Estimates for ideal, clean interfaces

crystal	functional	separation work [J/m^2]
Cu3Al(001) [Pmmn]/Na(100) [Im-3m]	surrogate r2SCAN+rVV10	1.33